Neural-network predictions for real and hypothetical materials (not first-principles results)

Formula & Functional & Areal energy density of the interface [J m⁻²] \\
\hline
AlSb(001)–Pb interface & ML-r2SCAN meta-GGA & 0.48 \\
H-terminated diamond(110)–YCu$_{2}$ interface & ML-r2SCAN meta-GGA & 0.25 \\
Ti3Pt on Ge(001) & ML-r2SCAN meta-GGA & 0.22 \\
ZnO(0001)–Ru$_{2}$P interface & ML-r2SCAN meta-GGA & 1.45 \\